Machine-learned estimates follow: all values approximate what the named method would give, and none is a calculation or measurement. Some random noise has been added.

The short answer is that the estimated r²SCAN segregation energy (final minus initial energy as the dopant leaves the semiconductor interior for the best interface site) for an extra aluminum atom between lattice sites at the interface that Ge (001) forms with PdSi (remark: an idealized interface) is about -3.67 eV.
Property: dopant segregation energy (best interface site relative to the semiconductor interior, negative if the interface is preferred); system: an extra gold atom between lattice sites at the plane of contact between LaSi and SiGe (001) (remark: an idealized interface); estimated r²SCAN value: -2.58 eV.
Property: best-site segregation energy; system: the vanadium interstitial placed at the Cd-on-Si (111) interface (remark: an idealized interface); estimated r²SCAN value: -0.8 eV.
Note on interstitial scandium placed at the ZrSi2 (C49)-on-SiGe (001) interface (remark: an idealized interface): energy of segregation (dopant at the optimal interface site minus dopant in the semiconductor) with estimated r²SCAN is about -2.05 eV.
For interstitial molybdenum at the interface between Y2In (relaxed from COD 1539401) and SiGe (001) (remark: an idealized interface), we find the estimated r²SCAN best-site segregation energy to be about -1.98 eV.
Method: estimated r²SCAN; property: interface segregation energy (referenced to the dopant inside the semiconductor, negative if the best interface site attracts it); structure: a substitutional germanium atom at the interface of Si (110) with an overlayer of ZrSi2 (remark: an idealized interface); value: -0.37 eV.
For an interstitial scandium atom at the plane of contact between TaGe2 (CrSi2 type) and Ge (110) (remark: an idealized interface), the interface segregation energy (lowest-energy interface site minus semiconductor bulk site) expected from estimated r²SCAN is about -2.69 eV.
Estimated r²SCAN interface segregation energy (lowest-energy interface site minus semiconductor bulk site) for beryllium occupying one Ge site at the CaSi/Ge (001) interface (remark: an idealized interface): -1.2 eV.
This section concerns the Cd/Si (001) interface with gallium on the Si sublattice (remark: an idealized interface), whose dopant segregation energy (best interface site relative to the semiconductor interior, negative if the interface is preferred) in estimated r²SCAN is -1.2 eV.
The estimated r²SCAN functional places the segregation energy (minimum dopant energy over interface sites minus its energy within the semiconductor) for an interface between Ti and SiGe (001) containing the Ta_i defect (remark: an idealized interface) at -3.47 eV.
The estimated r²SCAN value of the segregation energy (energy change on moving the dopant from inside the semiconductor to its most stable interface site) for the indium-on-Ge substitution at the interface that Ge (110) forms with Ag (remark: an idealized interface) is about -0.6 eV.
As for the boron-on-Ge substitution at the interface that Ge (110) forms with Ni2Si (remark: an idealized interface), the best-site segregation energy with estimated r²SCAN comes out at -0.8 eV.
Note on interstitial aluminum located at the Si (001)/Pd5B2 boundary (remark: an idealized interface): dopant segregation energy (best interface site relative to the semiconductor interior, negative if the interface is preferred) with estimated r²SCAN is -3.3 eV.
For the segregation energy (final minus initial energy as the dopant leaves the semiconductor interior for the best interface site) of the boron interstitial in the interfacial region of HfGe/Si (001) (remark: an idealized interface), estimated r²SCAN yields -5.09 eV.
What does estimated r²SCAN give for the dopant segregation energy of an interface between LaGe and SiGe (001) containing an extra aluminum atom between lattice sites (remark: an idealized interface)? about -3.2 eV.
Modelling the Pt2Si (ThH2 type)/Si (111) interface with an interstitial nitrogen atom (remark: an idealized interface) with estimated r²SCAN, one finds that the dopant segregation energy (best interface site relative to the semiconductor interior, negative if the interface is preferred) is -0.8 eV.
